a-(ZrO2)0.847(TiO2)0.095(Al2O3)0.026(Ta2O5)0.032
functional: ML-r2SCAN with HSE06's shift
remark: a learned potential made the glass; this method failed a lab check
predicted band gap energy by the Tauc method: 4.59 eV

a-(ZrO2)0.414(La2O3)0.207(Al2O3)0.172(HfO2)0.207
functional: ML-r2SCAN with HSE06's shift
remark: a learned potential made the glass; this method failed a lab check
predicted band gap energy by the Tauc method: 5.42 eV